ML estimates (not first-principles results):

Q: What does ML-r2SCAN give for MgNi2Ga5 in Immm, orthorhombic?
A: The Drude plasma energy ħΩ_p is 5.53 eV.

Q: What does ML-r2SCAN give for ScMgAl in Pmma, orthorhombic?
A: The Drude plasma energy ħΩ_p is 3.14 eV.

Q: What does ML-r2SCAN give for Ti6Al17Ni4Au2 in C2/m, monoclinic?
A: The Drude plasma energy ħΩ_p is 2.36 eV.

Q: What does ML-r2SCAN give for LaFe9CoSi6 in I4/mcm?
A: The Drude plasma energy ħΩ_p is 2.16 eV.

Q: What does ML-r2SCAN give for ScNi2Bi2 in P4/nmm?
A: The Drude plasma energy ħΩ_p is 3.76 eV.

Q: What does ML-r2SCAN give for Ti9Ge4Si3 in P-3m1?
A: The Drude plasma energy ħΩ_p is 2.21 eV.

Q: What does ML-r2SCAN give for Zr2Nb2C3 in P4/mmm, tetragonal?
A: The Drude plasma energy ħΩ_p is 3.87 eV.

Q: What does ML-r2SCAN give for Ta8VAgPt7 in I4/mmm?
A: The Drude plasma energy ħΩ_p is 4.44 eV.

Task: estimate the ML-r2SCAN result for Fe5Pd6Cu in Immm, orthorhombic.
Answer: Drude plasma energy ħΩ_p 5.74 eV

Q: What does ML-r2SCAN give for V2Mn4In3Ge3 in C2/c, monoclinic?
A: The Drude plasma energy ħΩ_p is 2.03 eV.

Q: What does ML-r2SCAN give for Ti3AlGe4Ru4 in I-42m, tetragonal?
A: The Drude plasma energy ħΩ_p is 2.10 eV.

Q: What does ML-r2SCAN give for Sr9Cu3Ge2Au6 in Pmm2?
A: The Drude plasma energy ħΩ_p is 2.73 eV.

Q: What does ML-r2SCAN give for Ca2Au9Bi in R-3m, rhombohedral?
A: The Drude plasma energy ħΩ_p is 3.84 eV.

Task: estimate the ML-r2SCAN result for Sc6Ni5Si in Cmmm, orthorhombic.
Answer: Drude plasma energy ħΩ_p 4.22 eV

Task: estimate the ML-r2SCAN result for MnFe5Ga4 in P4/mmm, tetragonal.
Answer: Drude plasma energy ħΩ_p 3.12 eV

Q: What does ML-r2SCAN give for Pd5Zn3 in Pbam, orthorhombic?
A: The Drude plasma energy ħΩ_p is 4.51 eV.

Q: What does ML-r2SCAN give for Zr4CoAuC2 in P-6m2, hexagonal?
A: The Drude plasma energy ħΩ_p is 2.49 eV.

Task: estimate the ML-r2SCAN result for Zr4Ni2CuCo in R-3m, rhombohedral.
Answer: Drude plasma energy ħΩ_p 3.43 eV

Task: estimate the ML-r2SCAN result for Sc6PdC4 in Cmcm.
Answer: Drude plasma energy ħΩ_p 2.12 eV

Task: estimate the ML-r2SCAN result for MnIr3 in R-3m, rhombohedral.
Answer: Drude plasma energy ħΩ_p 4.80 eV

Q: What does ML-r2SCAN give for YPdSiGe2 in I-4m2, tetragonal?
A: The Drude plasma energy ħΩ_p is 4.44 eV.

Q: What does ML-r2SCAN give for La2Ba4RhIr in Amm2?
A: The Drude plasma energy ħΩ_p is 1.92 eV.

Task: estimate the ML-r2SCAN result for Al3Au5Se2 in Cmc21, orthorhombic.
Answer: Drude plasma energy ħΩ_p 2.72 eV

Q: What does ML-r2SCAN give for Mg6PtAg2N in P21/c, monoclinic?
A: The Drude plasma energy ħΩ_p is 4.21 eV.

Q: What does ML-r2SCAN give for CaGaSi in P-6m2, hexagonal?
A: The Drude plasma energy ħΩ_p is 4.43 eV.

Task: estimate the ML-r²SCAN+rVV10, from the Fermi surface result for Pd3InAs3 in P21, monoclinic.
Answer: direction-averaged plasma frequency 3.24 eV

Q: What does ML-r2SCAN give for Ba12InGa5 in Immm, orthorhombic?
A: The Drude plasma energy ħΩ_p is 1.23 eV.

Task: estimate the ML-r²SCAN+rVV10 result for Sr2Pd4CoBi3 in P-4m2, tetragonal.
Answer: Drude plasma energy ħΩ_p 2.99 eV

Task: estimate the ML-r2SCAN result for Ba2SrCaNi in P4/mmm.
Answer: Drude plasma energy ħΩ_p 2.42 eV

Q: What does ML-r2SCAN give for Hf2Zr6V12Fe3Rh in Pmmm, orthorhombic?
A: The Drude plasma energy ħΩ_p is 2.39 eV.

Task: estimate the ML-r2SCAN result for Ba2Ta4P6Ir2N in C2/m, monoclinic.
Answer: Drude plasma energy ħΩ_p 2.40 eV

Q: What does ML-r2SCAN give for Ba2AgPb14Au21 in P4/mmm?
A: The plasma energy ħω_p (r2SCAN) is 4.09 eV.